Compound	Symmetry	Case	Method	Formation energy E_f [eV]
Ti5ZrC6	C2/m	neutral C monovacancy, C-rich	ML-r2SCAN meta-GGA	0.61
AlSi9Ni2Pt3Rh6	P31m	neutral Ni monovacancy, Ni-rich	ML-r2SCAN meta-GGA	1.14
Ag2In2SSe3	C2	neutral Ag monovacancy, Ag-rich	ML-r2SCAN+rVV10	0.69
SmRh2Zn4	P42/mnm	neutral Zn monovacancy, Zn-rich	ML-r2SCAN meta-GGA	1.46
GdNbSiN4	Pna21	neutral N monovacancy, N-rich	ML-r2SCAN meta-GGA	3.43
Li8GdO6	R-3	neutral Li monovacancy, Li-rich	ML-r2SCAN meta-GGA	3.34
ZnCN2	R-3m	neutral N monovacancy, N-rich	ML-r2SCAN meta-GGA	2.71
Sr2Cu2ZnO2Se2	P-1	neutral O monovacancy, O-rich	ML-r2SCAN meta-GGA	4.43
FeNi4Al5	P4/mmm	neutral Al vacancy, Al-rich	ML-r2SCAN meta-GGA	2.15
Li3AsSe4	Pmn21	neutral As vacancy, As-rich	ML-r2SCAN meta-GGA	2.76
Gd3CuO6	P-1	neutral O monovacancy, O-rich	ML-r2SCAN meta-GGA	2.02
BeCd2HgTe4	P2/c	neutral Te monovacancy, Te-rich	ML-r2SCAN+rVV10	1.70
Cs4Mg3YAu8	Pm	neutral Mg monovacancy, Mg-rich	ML-r2SCAN meta-GGA	1.27
MgB12	Fm-3m	neutral Mg vacancy, Mg-rich	ML-r2SCAN meta-GGA	2.48
Ga4As3P	P-43m	neutral Ga vacancy, Ga-rich	ML-r2SCAN+rVV10	4.05
Ta2Zr2N3	C2/m	neutral N monovacancy, N-rich	ML-r2SCAN meta-GGA	3.27
ScAg2Sn	Fm-3m	neutral Sn monovacancy, Sn-rich	ML-r2SCAN meta-GGA	1.14
MgRuAg	P4/nmm	neutral Ru monovacancy, Ru-rich	ML-r2SCAN+rVV10	1.92
HfTa2O7	P63/m	neutral O vacancy, O-rich	ML-r2SCAN meta-GGA	5.98
Ge3As2O9	P63/m	neutral O monovacancy, O-rich	ML-r2SCAN meta-GGA	2.78
Li3Mg2AuO6	Pnma	neutral Au monovacancy, Au-rich	ML-r2SCAN meta-GGA	5.94
K6Mg3Si3Ge2S14	Pban	neutral S vacancy, S-rich	ML-r2SCAN meta-GGA	2.78
Zr3CSbN	P-3m1	neutral N vacancy, N-rich	ML-r2SCAN meta-GGA	3.40
Sr2Sn8As3P9Se12O36	P-1	neutral O monovacancy, O-rich	ML-r2SCAN+U	3.46